compound	symmetry	theory	electron band mass [mₑ]
Ba1 Bi2 O4	C2/m	ML-r²SCAN+U	0.61
Cs2LiAgF6	P-3m1	ML-DFT-r2SCAN	21.0
Cl6 Cs2 Re1	Fm-3m	ML-r²SCAN+rVV10	3.3
C6H5Ag2ClO5S	P21/c	ML-r²SCAN, over all directions	3.6
Co3 Li2 Na1 O12 Pt3	Pnma	ML-DFT-r2SCAN	2.48
Dy2 Na4 O3 Re2 S9	P31m	ML-DFT-r2SCAN	2.9
Cu2 Li3 O6 Ru1 Sr3	P-1	ML-DFT-r2SCAN	5.2
Pt2 Se7 Y2	Fd-3m	ML-DFT-r2SCAN	0.34
As2 K2 Pu1 S6	C2/m	ML-r²SCAN+rVV10	17.2
BaSrZnSb2	Cmc21	ML-r²SCAN+rVV10	0.28
Rb2LiNbS4	C2/m	ML-r²SCAN+rVV10	1.89
Sr6PN2F3	C2/m	ML-DFT-r2SCAN	0.43